CuCa26F54 [Immm], aluminum-for-fluorine substitution (Al_F) by ML-DFT-HSE06 (remark: further charges may be stable) => (0/+1) CTL above the VBM 3.93 eV
Li2MgSe2 [P-3m1] by ML-r2SCAN+rVV10 => formation energy per atom -1.43 eV per atom
B-type pentoxide-type Nb2O5(111)/Mg(0001) interface by ML-r2SCAN+rVV10 with HSE06 band edges => electron barrier height 0.26 eV
InSrAgSe3 [Cm], silver on the strontium site (Ag_Sr) by ML-r2SCAN+rVV10 with HSE06 band edges (remark: further charges may be stable) => (-1/0) CTL above the VBM 0.09 eV
Ti4Sr2O9F2 [C2/m] by ML-DFT-r2SCAN => ε(0) 38.6
Gd4N2S3 [P3m1] by ML-DFT-r2SCAN => K0 89 GPa
Fe2Mg6SiGe3O16(010) surface [P21/c] by an ML model of the study of adsorption in HSE06+D4 (starting from r2SCAN's structures) => adsorption energy of hydrogen from HSE06 with the D4 dispersion correction -0.04 eV
Ta13AgO33(010) surface [C2/m], from the bulk band edges by ML-DFT-r2SCAN => VBM depth below vacuum 6.83 eV
Ga2Ca2SrGe4O14(21-2) surface [Pc] by ML-DFT-r2SCAN => surface energy γ 1.10 J/m2
Mo12Hg3CrAl23(100) surface [C2/m] by ML-DFT-r2SCAN => surface energy γ 1.26 J/m2
Ga(010) on ZnAl2O4(001) (spinel structure) by ML-r2SCAN+rVV10 with HSE06 band edges => electron barrier height 2.58 eV
GaAl3B4 [R-3m] by ML-DFT-r2SCAN => unscreened plasma frequency 7.56 eV
H38C27N2O3 [P21] by ML-DFT-r2SCAN => ε(0) 3.63
Au7CuCo16Ho8 [P-6m2] by ML-DFT-r2SCAN => K0 124 GPa
zircon-type HfSiO4(100)/Na(110) interface by ML-r2SCAN+rVV10 (remark: this method failed a lab check) => separation work 0.67 J/m2
Rh2CuGa [Aea2] by ML-DFT-r2SCAN => bulk resistivity at room temperature 14.3 micro-ohm cm
ScY3P4 [R-3m] by ML-DFT-r2SCAN => bulk resistivity at room temperature 28.2 micro-ohm cm
Si(110) covered by ZnGa2Te4(100), lattice match 4 by ML-r2SCAN+rVV10 with HSE06 band edges => barrier height for holes going from ZnGa2Te4 to Si -0.06 eV
fluorine in copper at 450 K by ML-DFT-r2SCAN => Gibbs energy of GB segregation -0.99 eV
crystalline Mo3ScC4 in contact with amorphous Al2O3 by ML-DFT-r2SCAN (remark: a learned potential made the glass; this method failed a lab check) => effective work function 3.92 eV
TaBi15Ba8O48 [P312] by ML-DFT-r2SCAN => high-frequency relative permittivity 4.01
CsMgAsCl6 [P312] by ML-r2SCAN+U+rVV10 => hole mass 17.5 m_0
Sr3V2O8 [Cmce], at 300 K by ML-DFT-r2SCAN => κL (isotopically pure) 1.37 W/mK
melt-quenched amorphous Si0.8Li0.2O1.7 by ML-r2SCAN+rVV10 (remark: a learned potential made the glass) => formation energy relative to the pure elements -2.91 eV per atom
GaInP2 [R3m], magnesium-for-gallium substitution (Mg_Ga) by ML-DFT-HSE06 (remark: further charges may be stable) => (-1/0) CTL above the VBM 0.04 eV
MgSe(100) covered by LaOS(110) by ML-r2SCAN+rVV10 with HSE06 band edges => barrier height for holes going from LaOS to MgSe 0.78 eV
melt-quenched amorphous Ge0.84B0.11Y0.05O1.92 by ML-DFT-r2SCAN (remark: a learned potential made the glass) => static relative permittivity 6.18
LaSrSbTe [R3m], lithium-for-strontium substitution (Li_Sr), in the growth that favours it most by ML-r2SCAN+rVV10 with HSE06 band edges (remark: further charges may be stable) => formation energy ΔEf with the Fermi level at the center of the bandgap 0.91 eV
Si2GePb9O15 [C2/c] by ML-DFT-r2SCAN => average linear thermal expansivity at T = 300 K 12.0 10⁻⁶/K
Ga0.75Al0.25As–In0.875Al0.0625Ga0.0625As heterointerface, coherently strained to (001)-oriented GaAs by ML-HSE06+SOC (remark: this method failed a lab check) => barrier height for holes going from Al0.25Ga0.75As to In0.875Al0.0625Ga0.0625As -0.41 eV
melt-quenched amorphous Si0.42Al0.29B0.21P0.08O1.79 by ML-r2SCAN+rVV10 (remark: a learned potential made the glass) => Young's modulus 63 GPa
ZrB12(110)/Pd(111) junction by ML-r2SCAN+rVV10 (remark: this method failed a lab check) => ideal work of separation (W_sep) 4.38 J/m2